Estimated by a model fitted to DFT

[ML-predicted HSE06] alpha-Al2O3 [R-3c], 1NN complex of substitutional Cu on the Al site with the Ag_Al substitutional defect: binding energy for E_F pinned at the valence band's top = -0.23 eV
[surrogate r2SCAN] wurtzite BeO, O-site Br with an adjacent O vacancy [+1]: rate-limiting migration barrier = 4.9 eV
[ML-HSE06] α-quartz SiO2, Zn occupying one Si site paired with Ga on the Si sublattice at nearest-neighbour distance (remark: shallow levels aren't counted): transition level above valence band (-1/-2) = 2.88 eV
[ML-predicted HSE06] silicon, N at an interstitial site in the first coordination shell of Si at an interstitial site: binding energy of the complex formed via N_i(0) + Si_i(+1) → N_i–Si_i(+1) = 3.5 eV
[surrogate HSE06] baddeleyite-type HfO2, one Ba atom in place of a host Hf atom immediately neighbouring interstitial O: reaction energy gain for Ba_Hf(0) + O_i(0) → Ba_Hf–O_i(0) = 1.6 eV
[estimated HSE06] wurtzite AlN, Si in place of one Al atom paired with substitutional Sn on the Al sublattice: complex binding energy, Si_Al(-1) + Sn_Al(-1) → Si_Al–Sn_Al(-2) = 1.04 eV
[ML-HSE06] 4H-SiC [P63mc], Ga on Si's site next to La on C's site (remark: shallow levels aren't counted): transition level above valence band (+2/+1) = 0.92 eV
[ML-estimated HSE06] wurtzite GaN [P63mc], nearest-neighbor pair of niobium replacing a gallium atom and a Hf_Ga substitution: charge-conserving binding energy for Hf_Ga(+1) + Nb_Ga(0) + e⁻ → Hf_Ga–Nb_Ga(0) = 0.34 eV
[surrogate HSE06] zinc-blende AlAs, nearest-neighbour pair of Li at an interstitial site and one Hf atom in place of a host Al atom: Fermi-level-dependent binding energy at the conduction band's bottom = 0.32 eV
[ML-predicted HSE06] HfSiO4 [I41/amd], nearest-neighbour configuration of substitutional La on the Hf site and Be occupying one Hf site: energy released by the reaction Be_Hf(+1) + La_Hf(0) → Be_Hf–La_Hf(+1) = 1.36 eV
[ML-HSE06] rutile SnO2 [P42/mnm], Cl_O-Cu_i pair (remark: shallow levels aren't counted): ε(+3/+2) referenced to the valence band edge = 1.1 eV
[ML-predicted HSE06] wurtzite ZnO [P63mc], substitutional Ca on the Zn sublattice next to Ti substituting for Zn (remark: shallow levels aren't counted): ε(+2/+1) − E_V = 2.35 eV
[ML-r2SCAN] cubic BN, +1 state of Au(i): long-range migration barrier = 0.95 eV
[ML-HSE06] diamond-cubic Ge [Fd-3m], nearest-neighbour configuration of the Pt_Ge substitutional defect and Li at an interstitial site: binding energy (positive if they attract) (Fermi level at the conduction band's bottom) = 0.78 eV
[ML-estimated HSE06] zinc-blende GaAs [F-43m], As_Ga substitutional defect paired with a single In atom replacing Ga at nearest-neighbour distance: binding energy of the 0 complex = 0.08 eV
[ML-predicted HSE06] bulk 2H-WS2, F on S's site next to Zr on W's site (remark: shallow levels aren't counted): 0/-1 level, VBM-referenced = 0.12 eV
[estimated HSE06] rutile GeO2, extra Cr atom between lattice sites as a nearest neighbour of interstitial Mn (remark: shallow levels aren't counted): ε(+6/+5) referenced to the valence band edge = 0.29 eV
[surrogate HSE06] rock-salt MgO, beryllium replacing a magnesium atom paired with a sodium atom at an interstitial site (remark: shallow levels aren't counted): distance of the +2/+1 level below the conduction band = 6.46 eV
[ML-HSE06] HfZrO4 [Pc], Te on the O sublattice and the Hf monovacancy side by side, an ordered alloy (remark: shallow levels aren't counted): +4/+2 charge-state transition energy above the VBM = 1.64 eV
[ML-predicted r²SCAN] InGaZnO4 [#10], vanadium hopping between interstitial positions, ordered crystalline, doubly positive: migration barrier = 1.1 eV
[ML-predicted HSE06] cubic diamond (C), nearest-neighbour pair of H at an interstitial site and a single Sr atom replacing C (remark: shallow levels aren't counted): energy of the +2/+1 transition above the valence band top = 0.27 eV
[surrogate HSE06] orthorhombic Si2N2O, nearest-neighbor pair of P replacing a Si atom and C on the Si site (remark: shallow levels aren't counted): ε(+1/-1) referenced to the valence band edge = 4.2 eV
[surrogate HSE06] monoclinic ZrO2 [P21/c], Li occupying one Zr site next to the F-on-O substitution: complex binding energy with E_F at the conduction band's bottom = 1.11 eV
[ML-estimated HSE06] rutile TiO2, S_O-Cr_i pair (remark: shallow levels aren't counted): ε(+3/+2) referenced to the valence band edge = 1.59 eV